{"formula": "TeH8C14O6", "sg": "C2/m, #12", "case": "(100) face, from the bulk band edges", "xc": "ML-r2SCAN+rVV10", "valence band maximum below the vacuum level [eV]": 5.4}
{"formula": "Gd(SH)S", "sg": "P21/m", "case": "(10-1) surface, from the bulk band edges", "xc": "ML-DFT (r2SCAN)", "valence band maximum below the vacuum level [eV]": 5.9}
{"formula": "rock salt magnesia", "case": "(210) face, from the bulk band edges", "xc": "ML-DFT (r2SCAN)", "valence band maximum below the vacuum level [eV]": 5.6}
{"formula": "SrPb3Br5Cl3", "sg": "C2/c", "case": "(211) surface, from the bulk band edges", "xc": "ML-r2SCAN+rVV10", "valence band maximum below the vacuum level [eV]": 7.0}
{"formula": "Ga2Pb2S5", "sg": "Pbca, #61", "case": "(010) face, from the bulk band edges", "xc": "ML-hybrid DFT (HSE06)", "valence band maximum below the vacuum level [eV]": 5.7}
{"formula": "AgAlS2", "sg": "Pna21", "case": "(110) surface, from the bulk band edges", "xc": "ML-DFT (r2SCAN)", "valence band maximum below the vacuum level [eV]": 6.5}
{"formula": "CuGdKO3", "sg": "C2/m, #12", "case": "(100) face, from the bulk band edges", "xc": "ML-DFT (r2SCAN)", "valence band maximum below the vacuum level [eV]": 2.5}
{"formula": "RbV2AsO8", "sg": "P-3", "case": "(11-21) surface, from the bulk band edges", "xc": "ML-hybrid DFT (HSE06)", "valence band maximum below the vacuum level [eV]": 9.3}
{"formula": "copper zirconate", "sg": "C2/m, #12", "case": "(110) face, from the bulk band edges", "xc": "ML-hybrid DFT (HSE06)", "valence band maximum below the vacuum level [eV]": 7.4}
{"formula": "La2BaO4", "sg": "Fd-3m, #227", "case": "(111) face, from the bulk band edges", "xc": "ML-hybrid DFT (HSE06)", "valence band maximum below the vacuum level [eV]": 3.1}
{"formula": "CuReO4", "sg": "Pnma", "case": "(001) surface, from the bulk band edges", "xc": "ML-r2SCAN+U", "valence band maximum below the vacuum level [eV]": 6.3}
{"formula": "barium nickel tantalate", "sg": "P6_3/mmc, #194", "case": "(0001) face, from the bulk band edges", "xc": "ML-hybrid DFT (HSE06)", "valence band maximum below the vacuum level [eV]": 5.4}
{"formula": "Mn5O2(AsO4)2", "sg": "P-1", "case": "(001) surface, from the bulk band edges", "xc": "ML-DFT (r2SCAN)", "valence band maximum below the vacuum level [eV]": 5.3}
{"formula": "Rb3SiF7", "sg": "P4/mbm, #127", "case": "(211) face, from the bulk band edges", "xc": "ML-hybrid DFT (HSE06)", "valence band maximum below the vacuum level [eV]": 7.6}
{"formula": "NiKI3", "sg": "I4/mmm, #139", "case": "(112) face, from the bulk band edges", "xc": "ML-r2SCAN+rVV10", "valence band maximum below the vacuum level [eV]": 6.0}
{"formula": "Rb6Ba3ScOsO10", "sg": "P21/m", "case": "(20-1) surface, from the bulk band edges", "xc": "ML-DFT (r2SCAN)", "valence band maximum below the vacuum level [eV]": 1.7}
{"formula": "CrPmO3", "sg": "Pnma, #62", "case": "(010) face, from the bulk band edges", "xc": "ML-DFT (r2SCAN)", "remark": "4f levels left out", "valence band maximum below the vacuum level [eV]": 4.8}
{"formula": "strontia", "sg": "P6_3/mmc, #194", "case": "(0001) face, from the bulk band edges", "xc": "ML-hybrid DFT (HSE06)", "valence band maximum below the vacuum level [eV]": 4.6}
{"formula": "Mg2KBC2", "sg": "I4/mmm, #139", "case": "(101) face, from the bulk band edges", "xc": "ML-hybrid DFT (HSE06)", "valence band maximum below the vacuum level [eV]": 2.4}
{"formula": "IrTlLi6O6", "sg": "Fddd, #70", "case": "(010) face, from the bulk band edges", "xc": "ML-hybrid DFT (HSE06)", "valence band maximum below the vacuum level [eV]": 4.5}
{"formula": "BeScAlO4", "sg": "Pnma", "case": "(301) surface, from the bulk band edges", "xc": "ML-DFT (r2SCAN)", "valence band maximum below the vacuum level [eV]": 7.4}
{"formula": "RuMg2H4", "sg": "Cmcm, #63", "case": "(001) face, from the bulk band edges", "xc": "ML-DFT (r2SCAN)", "valence band maximum below the vacuum level [eV]": 4.3}
{"formula": "Ga2CoAsSe2", "sg": "I-4m2, #119", "case": "(001) face, from the bulk band edges", "xc": "ML-hybrid DFT (HSE06)", "valence band maximum below the vacuum level [eV]": 5.6}
{"formula": "C6H4BrClO", "sg": "P2_1/c, #14", "case": "(102) face, from the bulk band edges", "xc": "ML-hybrid DFT (HSE06)", "valence band maximum below the vacuum level [eV]": 6.3}
{"formula": "TlHF2", "sg": "I4/mcm", "case": "(112) surface, from the bulk band edges", "xc": "ML-DFT (r2SCAN)", "valence band maximum below the vacuum level [eV]": 6.3}
{"formula": "InGdO2", "sg": "R-3m, #166", "case": "(01-15) face, from the bulk band edges", "xc": "ML-hybrid DFT (HSE06)", "valence band maximum below the vacuum level [eV]": 3.9}
{"formula": "RhDyO3", "sg": "P3, #143", "case": "(0001) face, from the bulk band edges", "xc": "ML-DFT (r2SCAN)", "remark": "4f levels left out", "valence band maximum below the vacuum level [eV]": 4.7}
{"formula": "simmonsite AlLiNa2F6", "case": "(001) face, from the bulk band edges", "xc": "ML-DFT (r2SCAN)", "valence band maximum below the vacuum level [eV]": 8.1}
{"formula": "Al3InP4", "sg": "P-43m, #215", "case": "(100) face, from the bulk band edges", "xc": "ML-DFT (r2SCAN)", "valence band maximum below the vacuum level [eV]": 5.6}
{"formula": "strontium molybdate", "sg": "Cmcm, #63", "case": "(110) face, from the bulk band edges", "xc": "ML-r2SCAN+U", "valence band maximum below the vacuum level [eV]": 8.0}
{"formula": "Bi2CoMnO6", "sg": "C2/c", "case": "(111) surface, from the bulk band edges", "xc": "ML-r2SCAN+U", "valence band maximum below the vacuum level [eV]": 5.2}
{"formula": "CaSAsO6", "sg": "P312, #149", "case": "(2-1-12) face, from the bulk band edges", "xc": "ML-r2SCAN+U", "valence band maximum below the vacuum level [eV]": 7.2}